According to ML-DFT-r2SCAN, a Nb3Os contact to BeTe(001) has an interface energy of 1.20 J/m².
According to ML-DFT-r2SCAN, a HfNi2Ga contact to InP(001) has an interface energy of 0.19 J/m².